Learned estimates of DFT results for possibly hypothetical materials:

A Ge-on-As substitution in AgGa3As2Se2 (P-4m2, No. 115) (in the growth that favours it most) was studied in ML-r2SCAN with HSE06 band edges (remark: further charges may be stable), where its E_form (EF at midgap) equals 0.60 eV. Within ML-r2SCAN meta-GGA, Sn8Pt2Al (Imm2) is found to have a plasma frequency of 3.97 eV. Lu2ZnO4 (Ibam, No. 72) was studied in ML-r2SCAN meta-GGA, where its electron effective mass equals 0.42 mₑ. A Br-on-Se substitution in K3NbSe4 (Pnma, No. 62) was studied in ML-HSE06 hybrid DFT (remark: further charges may be stable), where its trap level Et − Ev (+1/0) equals 1.79 eV. Within ML-r2SCAN+rVV10, amorphous P75Ga25 oxynitride with 12% N (remark: a learned potential made the glass) is found to have an E of 64 GPa. Co2FeSbO6 (R3, No. 146) was studied in ML-HSE06 hybrid DFT, where its ε∞ equals 4.83. Within ML-r2SCAN meta-GGA, K2LiVO5 (P3_1, No. 144) is found to have a compression modulus of 32.2 GPa. tetragonal CsAgO (110) with a monoclinic TaSb2 (10-1) overlayer, lattice match 2 was studied in ML-r2SCAN+rVV10 with HSE06 band edges (remark: this method failed a lab check), where its barrier height ΦBn equals 1.55 eV. Bi2SbS3(10-10) surface (P-3m1, No. 164) was studied in ML-r2SCAN+rVV10, where its surface energy per unit area equals 0.52 J/m^2. glassy Si0.73Al0.27OxNy (N/(N+O) = 0.05) was studied in ML-r2SCAN meta-GGA (remark: a learned potential made the glass), where its estimated gap with tail states equals 4.36 eV. Within ML-r2SCANh, Ga19BiAs20 (I-4, No. 82) is found to have an enthalpy of formation of -0.40 eV atom⁻¹. Within ML-r2SCAN+U, Ca2AlNbO6 (R3) is found to have an ε∞ of 4.07.